# Machine-learning estimates for possibly hypothetical materials (not simulated directly)

[ML-DFT-HSE06] tetragonal Zn5Ga10Se12S8 (I-42m): predicted bandgap = 2.31 eV
[ML-DFT-HSE06] CsPm3Te2 (C2/c) (remark: 4f levels left out): predicted bandgap = 0.00 eV
[ML-DFT-HSE06] monoclinic NaMgScSe3 (C2/c): predicted bandgap = 2.33 eV
[ML-DFT-HSE06] rhombohedral Sr2HfSn(BO3)4 (R-3): predicted bandgap = 6.14 eV
[ML-DFT-HSE06] tetragonal Na2TcBr4Cl2 (I4/mmm): predicted bandgap = 2.63 eV
[ML-GW (G0W0 from r2SCAN)] hexagonal BaGeSO6 (P-6c2): predicted bandgap = 6.88 eV
[ML-DFT-HSE06] monoclinic Y2Co3PbN6F14 (Cm): predicted bandgap = 3.28 eV
[ML-DFT-HSE06] monoclinic Ge2TeS3 (Cm): predicted bandgap = 1.79 eV
[ML-DFT-HSE06] orthorhombic BaSrSnO4 (Cmcm): predicted bandgap = 4.26 eV
[ML-DFT-HSE06] Ca2Cu2HfS5 (C2/m): predicted bandgap = 0.98 eV
[ML-GW (G0W0 from HSE06)] B3NO6 (P1): predicted bandgap = 6.48 eV
[ML-DFT-HSE06] triclinic Sn2Sb3 (P1): predicted bandgap = 0.07 eV